Values estimated by a neural network for materials that may not exist

At the ML-r²SCAN with spin–orbit coupling level, rhombohedral Rb₂KGeF₆ [R3̄, No. 148] shows a spin-splitting parameter α of the conduction band of 0.0000 eV Å.
At the ML-r²SCAN with spin–orbit coupling level, trigonal Li₃Y₂GaN₄ [P3̄m1, No. 164] shows a spin-splitting parameter α of the conduction band of 0.0000 eV Å.
According to ML-r²SCAN with spin–orbit coupling, orthorhombic niobium oxytrifluoride [Cmcm, No. 63] has a spin-splitting parameter α of the conduction band of 0.0000 eV Å.
At the ML-r²SCAN with spin–orbit coupling level, LaGaAs2O8 [P-3m1] shows a spin-splitting parameter α of the conduction band of 0.0000 eV Å.